Estimated by a model fitted to DFT

cubic TiN(100)/cubic HoMg(100) junction by estimated r2SCAN+rVV10 → work of interfacial separation 1.99 J/m^2
P213 CoSi(110) on Fm-3m Cs2SnCl6(110) by estimated r2SCAN+rVV10 (remark: this method failed a lab check: work of separation) → work of interfacial separation 0.45 J/m^2
orthorhombic Ca₃AsN(100)/cubic Li₃Sb(110) junction by estimated r2SCAN+rVV10 → work of interfacial separation 0.98 J/m^2
R-3m LiRhO2(0001) on R-3 CaSnO3(01-12) by estimated r2SCAN+rVV10 → work of interfacial separation 1.24 J/m^2
hexagonal Er(101̄1)/orthorhombic FeAl₆(100) junction by estimated r2SCAN+rVV10 → work of interfacial separation 2.9 J/m^2
hexagonal YbSi₂(112̄0)/orthorhombic Cu₃Al(021) junction by estimated r2SCAN+rVV10 → work of interfacial separation 2 J/m^2
tetragonal BaTiO₃(110)/cubic InP(100) junction by estimated r2SCAN+rVV10 → work of interfacial separation 0.8 J/m^2
cubic Ca(110)/tetragonal Na₂HgO₂(110) junction by estimated r2SCAN+rVV10 (remark: this method failed a lab check: work of separation) → work of interfacial separation 1.94 J/m^2
cubic YbHg(111)/hexagonal WSe₂(0001) junction by estimated r2SCAN+rVV10 (remark: this method failed a lab check: work of separation) → work of interfacial separation 0.97 J/m^2
cubic Ti₃AlN(111)/tetragonal TaO₂(101) junction by estimated r2SCAN+rVV10 → work of interfacial separation 3.68 J/m^2
Mo(110) deposited on Ca-terminated CaSnO₃(010) by estimated r2SCAN+rVV10 (remark: this method failed a lab check: a work of adhesion's change between two substrates) → work of separation (WoS) 1.46 J/m^2
hexagonal ThIr₅(101̄0)/tetragonal BaTe₃(100) junction by estimated r2SCAN+rVV10 (remark: this method failed a lab check: work of separation) → work of interfacial separation 2.78 J/m^2
La(111) on TaC(001) (rock salt structure) by estimated r2SCAN+rVV10 (remark: this method has passed no lab check, and failed one on pairs that react) → work of separation (WoS) 2.52 J/m^2
trigonal NiTe₂(0001)/orthorhombic CuSe₂(010) junction by estimated r2SCAN+rVV10 → work of interfacial separation 0.38 J/m^2
cubic Co(111)/tetragonal MoSi₂(001) junction by estimated r2SCAN+rVV10 → work of interfacial separation 4.02 J/m^2
cubic La(111)/tetragonal TaO₂(100) junction by estimated r2SCAN+rVV10 → work of interfacial separation 1.97 J/m^2
cubic InAs(100)/cubic AlSb(100) junction by estimated r2SCAN+rVV10 → work of interfacial separation 1.97 J/m^2
Os(0001) deposited on RuO₂(110) by estimated r2SCAN+rVV10 (remark: this method has passed no lab check, and failed one on pairs that react) → work of separation (WoS) 2.5 J/m^2
monoclinic Nb₂O₅(100)/tetragonal AgInSe₂(101) junction by estimated r2SCAN+rVV10 → work of interfacial separation 0.41 J/m^2
cubic ScSe(100)/cubic Pb(110) junction by estimated r2SCAN+rVV10 → work of interfacial separation 0.59 J/m^2
cubic TbZn(110)/cubic RbH(100) junction by estimated r2SCAN+rVV10 (remark: this method failed a lab check: work of separation) → work of interfacial separation 0.77 J/m^2
Mg(0001) deposited on HfSiO₄(100) by estimated r2SCAN+rVV10 (remark: this method failed a lab check: a work of adhesion's change between two substrates) → work of separation (WoS) 0.82 J/m^2
cubic Ni₃Si(110)/cubic NaH(100) junction by estimated r2SCAN+rVV10 (remark: this method failed a lab check: work of separation) → work of interfacial separation 2.12 J/m^2
cubic YPd₃(100)/tetragonal BaHI(001) junction by estimated r2SCAN+rVV10 (remark: this method failed a lab check: work of separation) → work of interfacial separation 0.88 J/m^2